Estimated by a model fitted to DFT

Within estimated HSE06, a complex of tungsten substituting for hafnium and an interstitial vanadium atom in HfO2 (space group No. 29) is found to have an E_bind (isolated defects minus complex) for W_{Hf}′′′′ + vanadium_{i}′ → (W_{Hf}-vanadium_{i})′′′′′ of 1.05 eV. Within ML-predicted HSE06, a complex of gallium substituting for molybdenum and oxygen substituting for sulfur in molybdenite (MoS2) (space group No. 194) is found to have an E_bind (isolated defects minus complex) for Fermi energy at the conduction band edge of 0.21 eV. Within estimated HSE06, a complex of zirconium substituting for aluminum and an interstitial chromium atom in wurtzite AlN is found to have an E_bind (isolated defects minus complex) for Zr_{Al}^{×} + Cr_{i}^{×} → (Zr_{Al}-Cr_{i})^{×} of 1.21 eV. Within ML-predicted HSE06, N on O's site next to Sr on Ga's site in β-Ga2O3 (space group C2/m) is found to have an E_bind (isolated defects minus complex) for N_{O}^{•} + Sr_{Ga}′ → (N_{O}-Sr_{Ga})^{×} of 0.35 eV. Within estimated HSE06, a complex of bromine substituting for oxygen and carbon substituting for aluminum in α-Al2O3 (space group No. 167) is found to have an E_bind (isolated defects minus complex) for Br_{O}^{•} + C_{Al}^{×} → (Br_{O}-C_{Al})^{•} of 1.55 eV. Within estimated HSE06, Cl on O's site next to interstitial Co in wurtzite BeO (space group P63mc) is found to have an E_bind (isolated defects minus complex) for Cl_{O}^{•} + Co_{i}^{••} → (Cl_{O}-Co_{i})^{•••} of -1.45 eV. Within ML-estimated HSE06, a complex of germanium substituting for gallium and phosphorus substituting for gallium in wurtzite GaN (space group No. 186) is found to have an E_bind (isolated defects minus complex) for neutral defects of 0.27 eV. Within ML-predicted HSE06, Sb on Ga's site next to interstitial F in zinc-blende GaP (space group F-43m) is found to have an E_bind (isolated defects minus complex) for Fermi energy at mid-gap of 0.96 eV. Within ML-HSE06, B on Zn's site next to Li on Zn's site in wurtzite ZnO (space group P63mc) is found to have an E_bind (isolated defects minus complex) for Fermi energy at the conduction band edge of 0.63 eV. A complex of aluminum substituting for silicon and sodium substituting for silicon in α-quartz SiO2 (space group No. 154) was studied in ML-predicted HSE06, where its E_bind (isolated defects minus complex) for Fermi energy at the valence band edge equals 1.68 eV. A complex of lanthanum substituting for titanium and an interstitial hydrogen atom in rutile (TiO2) was studied in surrogate HSE06, where its E_bind (isolated defects minus complex) for La_{Ti}^{•} + H_{i}^{•} → (La_{Ti}-H_{i})^{••} equals 0.08 eV. Within surrogate HSE06, the aluminum–vacancy pair in diamond cubic Si is found to have an E_bind (isolated defects minus complex) for Al_{Si}′ + V_{Si}^{×} → (Al_{Si}-V_{Si})′ of 1.2 eV.